| crystal | space group | case | theory | remark | result |
|---|---|---|---|---|---|
| Zn0.4375Cd0.5625S/Si0.03125Ge0.96875 on Ge(001) | - | - | ML-HSE06 with spin–orbit coupling | - | predicted first layer's gap 2.39 eV |
| RbPbClO6 | #182 | - | ML-DFT (r2SCAN) | - | elastic constant (C11) 102 GPa |
| CsFeP2O7 | #57 | - | ML-r2SCAN+U | - | vibrational free energy (200 K) 74.7 meV/atom |
| intermetallic Sr3Cu4Ir7 | #12 | - | ML-DFT (r2SCAN) | - | lowest plasma frequency 1.30 eV |
| intermetallic Al16GaCuAg4 | #12 | - | ML-DFT (r2SCAN) | - | states at Fermi level 0.336 per eV per atom |
| Y6Sb2BiTe3 | C2/m | - | ML-r2SCAN+rVV10 | - | absorption of a small sphere in water (700 to 1350 nm) 16.6 μm²/μm³ |
| B2W8Zn | #12 | - | ML-DFT (r2SCAN) | - | resistivity times mean free path along worst axis 22.6 ×10⁻¹⁶ Ω m² |
| C10H16F6In2P2 | Pm | - | ML-hybrid DFT (HSE06) | - | predicted least direct gap 5.08 eV |
| NH4Bi4F13 | I-4 | - | ML-r2SCAN shifted to the HSE06 gap | - | refractive index at long wavelengths 1.73 |
| W(110)/ZrO2(001) (baddeleyite type) | - | - | ML-r2SCAN+rVV10 | this method failed a lab check | work of adhesion (at most twice the metal's surface energy) 2.22 J/m² |
| K2TiCl6 (potassium titanium chloride) | #225 | at 300 K | ML-r2SCAN+rVV10 | - | lattice thermal conductivity 0.66 W/(m K) |
| Mo2InAlS4 | I-4 | - | ML-DFT (r2SCAN) | - | hole polaron binding 24.9 meV |